Output of a DFT surrogate for possibly hypothetical materials (not calculations)

## KSeCN (1 1 2) (space group Pbcm, no. 57)
an ML model of the study of adsorption in HSE06+D4 (starting from r2SCAN's structures) results
ΔE<sub>ads</sub> of H (HSE06-D4): 1.3 eV

## NbLiO<sub>3</sub> (0 1 1) (space group Pnma, no. 62)
an ML model of the study of adsorption in HSE06 (starting from r2SCAN's structures) results
E<sub>ads</sub> of CO (HSE06): -0.2 eV

## AlTi<sub>2</sub>As (0 0 1) (space group Fmmm, no. 69)
ML-RPBE results
RPBE ΔE<sub>ads</sub>(*H): -0.4 eV

## ordered Zn<sub>0.8</sub>Cd<sub>0.2</sub>O (1 0 1) (space group C2/m, no. 12)
ML-r2SCAN results
adsorption energy of OH calculated with the r²SCAN functional: 1.6 eV

## Mg<sub>4</sub>RbAs<sub>2</sub>P (0 0 1) (space group P4/mmm, no. 123)
an ML model of the study of adsorption in HSE06+D4 (starting from r2SCAN+rVV10's structures) results
E<sub>ads</sub> of CO (HSE06+D4): -0.2 eV

## Nb<sub>3</sub>ScO<sub>9</sub> (0 0 1) (space group C2/c, no. 15)
an ML model of the study of adsorption in HSE06 (starting from r2SCAN's structures) results
E<sub>ads</sub> of H<sub>2</sub>O (HSE06): -1.0 eV

## Zn<sub>3</sub>Ni<sub>2</sub>Si (1 0 0) (space group Fd-3m, no. 227)
ML-r2SCAN results
H adsorption energy (r2SCAN): -0.5 eV

## Fe13Si2 (space group C2/m), (30-1) surface
ML-RPBE results
adsorption energy of CO calculated with the RPBE functional: -1.6 eV

## Rh<sub>2</sub>Co<sub>13</sub> (1 1 0) (space group P-1, no. 2)
an ML model of the study of adsorption in HSE06+D4 (starting from r2SCAN's structures) results
ΔE<sub>ads</sub> of F (HSE06-D4): -0.9 eV

## Mn<sub>21</sub>BiAs<sub>7</sub>Ru<sub>3</sub> (0001) (space group P-6m2, no. 187)
ML-r2SCAN results
H adsorption energy (r2SCAN): -0.7 eV

## Al<sub>3</sub>CuCsSi (1 0 0) (space group P4/nmm, no. 129)
ML-RPBE results
RPBE ΔE<sub>ads</sub>(*O): -1.6 eV

## NiTaGe (2 1 0) (space group Pnma, no. 62)
ML-r2SCAN results
N adsorption energy (r2SCAN): -1.3 eV

## UCo2N2 (space group P1), (032) surface
ML-r2SCAN results
adsorption energy of H<sub>2</sub>O calculated with the r²SCAN functional: -0.8 eV

## Ru2Os3O12 (space group Cmm2), (001) surface
ML-RPBE results
RPBE ΔE<sub>ads</sub>(*O): 1.6 eV

## GaScGe (0 2 1) (space group Cmcm, no. 63)
ML-RPBE results
RPBE ΔE<sub>ads</sub>(*C): 2.7 eV

## ScCr6Cu8 (space group Fm-3m), (100) surface
ML-r2SCAN results
S adsorption energy (r2SCAN): -3.1 eV

## GaFeDy<sub>3</sub>S<sub>7</sub> (10-10) (space group P6<sub>3</sub>, no. 173)
an ML model of the study of adsorption in HSE06+D4 (starting from r2SCAN's structures) results
ΔE<sub>ads</sub> of N (HSE06-D4): 1.2 eV

## Nb<sub>2</sub>O<sub>5</sub> (0 2 3) (space group Cmcm, no. 63)
an ML model of the study of adsorption in HSE06 (starting from r2SCAN's structures) results
E<sub>ads</sub> of CO (HSE06): -0.3 eV

## VBiSiO<sub>6</sub> (1 0 -2) (space group P2<sub>1</sub>/c, no. 14)
an ML model of the study of adsorption in HSE06+D4 (starting from r2SCAN's structures) results
E<sub>ads</sub> of CO (HSE06+D4): -0.3 eV

## ZnAg<sub>2</sub>GeTeS<sub>3</sub> (0 1 0) (space group Cm, no. 8)
an ML model of the study of adsorption in HSE06 (starting from r2SCAN+rVV10's structures) results
E<sub>ads</sub> of CO (HSE06): -0.3 eV

## Al<sub>4</sub>AgRhY<sub>2</sub> (0 0 1) (space group Amm2, no. 38)
ML-RPBE results
adsorption energy of CH<sub>3</sub> calculated with the RPBE functional: 0.3 eV

## MnZn<sub>2</sub>Ge (1 1 0) (space group Fm-3m, no. 225)
ML-r2SCAN results
adsorption energy of NH<sub>3</sub> calculated with the r²SCAN functional: -0.7 eV

## Pt<sub>2</sub>Co<sub>3</sub>Fe (1 1 0) (space group P4/mmm, no. 123)
ML-RPBE results
RPBE ΔE<sub>ads</sub>(*N): -0.2 eV

## Ba3TiO4 (space group Pm-3m), (100) surface
ML-r2SCAN results
Cl adsorption energy (r2SCAN): -3.0 eV

## AlTi<sub>3</sub>C<sub>2</sub> MAX phase (0001)
an ML model of the study of adsorption in HSE06 (starting from r2SCAN's structures) results
E<sub>ads</sub> of OH (HSE06): -2.9 eV

## GaY<sub>5</sub>Te<sub>4</sub> (10-14) (space group R-3m, no. 166)
ML-RPBE results
RPBE ΔE<sub>ads</sub>(*H): -0.2 eV

## AlY<sub>3</sub>N<sub>4</sub> (1 1 0) (space group Pmn2<sub>1</sub>, no. 31)
an ML model of the study of adsorption in HSE06 (starting from r2SCAN's structures) results
adsorption energy E<sub>ads</sub> of S at the HSE06 level: -1.6 eV

## Sn<sub>3</sub>N<sub>4</sub> (0 1 0) (space group P-1, no. 2)
ML-BEEF-vdW, on RPBE's structures results
BEEF-vdW oxygen adsorption energy E<sub>ads</sub>: 1.5 eV

## CaFe2O4-type La<sub>2</sub>BaO<sub>4</sub> (1 0 0)
an ML model of the study of adsorption in HSE06+D4 (starting from r2SCAN's structures) results
ΔE<sub>ads</sub> of F (HSE06-D4): 0.0 eV

## Ag4SbTe3 (space group I4/mmm), (103) surface
ML-r2SCAN results
adsorption energy of OH calculated with the r²SCAN functional: 0.4 eV

## Ce<sub>3</sub>CaN<sub>4</sub> (1 0 0) (space group Pm-3m, no. 221)
an ML model of the study of adsorption in HSE06 (starting from r2SCAN's structures) results
adsorption energy E<sub>ads</sub> of H at the HSE06 level: -0.6 eV

## CTi<sub>2</sub>O<sub>5</sub> (1 1 0) (space group Cmcm, no. 63)
ML-RPBE results
RPBE ΔE<sub>ads</sub>(*O): 1.8 eV